ML-r2SCAN gives the Cu_Si + Si_Cu antisite pair in YCu$_4$Si$_2$ (space group Pnnm) (charge: 0) a formation energy of a pair of neighbouring anti-site defects of 1.00 eV.